A fitted model's guesses for possibly hypothetical materials.

Within ML-HSE06, trigonal F8 Hg2 K1 Tl1 [P31] is found to have an estimated bandgap energy of 3.13 eV.
monoclinic Cs2 H1 I1 O1 [P21/m] was studied in ML-r2SCAN+rVV10, where its hole effective mass equals 4.8 m₀.
orthorhombic Te3 Y4 Zn1 [Cmcm] was studied in ML-HSE06, where its estimated bandgap energy equals 0.00 eV.
trigonal Ag7 Bi16 Mg1 Pm8 [P-3m1] was studied in ML-r2SCAN+rVV10, where its G-modulus equals 22.5 GPa.
Within ML-r2SCAN, the (130) orthorhombic Ir1 N1 Ti2 Zr1 surface [Cmcm] is found to have a fluorine adsorption energy calculated with the r²SCAN functional of -2.70 eV.
Within an ML model of a learned potential, glassy Si28.7Sc10.1O38.6N22.6 is found to have a dens. of 2.91 g/cm3.
Within ML-r2SCAN with HSE06's shift, amorphous Si63Co20Al17 oxide (remark: a learned potential made the glass; this method failed a lab check) is found to have an estimated Tauc band gap of 4.75 eV.
Within ML-r2SCAN, amorphous Ba77Ti19Al4 oxide (remark: a learned potential made the glass) is found to have a static dielectric constant of 16.6.
cubic In4 Mg1 Sn3 Ti3 [Pm-3m] was studied in ML-r2SCAN, where its E_f equals -0.13 eV atom⁻¹.
cubic Al6 Cs2 H24 Li1 Y1 [Fm-3] was studied in ML-r2SCAN, where its ε(0) equals 9.2.
Within an ML model of a dielectric-dependent hybrid + spin-orbit coupling, SrHfO3/PbHfO3 on KTaO3(001) (remark: this method failed a lab check) is found to have a VBO (SrHfO3 relative to PbHfO3) of -1.15 eV.
trigonal Mn1 Ni1 S2 [P-3m1] was studied in ML-r2SCAN (remark: without LO-TO splitting), where its highest phonon wavenumber at q = 0 (without LO–TO splitting) equals 312 cm⁻¹.
Ba20Sr16Ca9Mg3 [P-6m2] was studied in ML-r2SCAN, where its unscreened plasma frequency equals 1.06 eV.
the Zn0.1875Cd0.8125Te–Hg0.5625Mg0.4375Te heterointerface, strained to CdTe (110) was studied in ML-HSE06 + spin-orbit coupling (remark: this method failed a lab check), where its CBO (Hg0.5625Mg0.4375Te relative to Zn0.1875Cd0.8125Te) equals -0.31 eV.
A neutral vacancy on the O sublattice in orthorhombic O4 Si1 Sr2 [Pnma] (under oxygen-rich conditions) was studied in ML-r2SCAN, where its ΔEf equals 6.20 eV.
Within ML-r2SCAN, the (110) monoclinic O1 Y4 surface [C2/c] is found to have a work function Φ of 3.07 eV.
C28Cl2O2N28S12 [P-1] was studied in ML-HSE06+D3, where its E_f equals 0.26 eV atom⁻¹.
the (001) monoclinic Al1 Ge1 H1 O5 Sr1 surface [P21/c] (from the bulk band edges) was studied in ML-HSE06, where its VBM depth below vacuum equals 7.25 eV.
Be3Zn/amorphous Al2O3 was studied in ML-r2SCAN (remark: a learned potential made the glass; this method failed a lab check), where its gate electrode EWF equals 3.66 eV.
a PdTe2(0001)/Ag2O(100) Schottky contact was studied in ML-r2SCAN+rVV10 with HSE06 band edges (remark: this method failed a lab check), where its Schottky barrier Φn equals 0.23 eV.
the (001) tetragonal K1 P2 Sc2 surface [I4/mmm] was studied in ML-r2SCAN, where its surface energy equals 0.26 J/m^2.
triclinic Be8 Mg7 Os1 S16 [P1] was studied in ML-r2SCAN, where its estimated bandgap energy equals 1.19 eV.
Within ML-r2SCAN, CaZnTeO [C2/m] is found to have a r2SCAN high-frequency relative permittivity of 5.81.
amorphous Ge1O1.45N0.36 on GaAs was studied in ML-r2SCAN with hybrid band edges (remark: a learned potential made the glass; this method failed a lab check), where its conduction band discontinuity (barrier for electrons) equals 0.61 eV.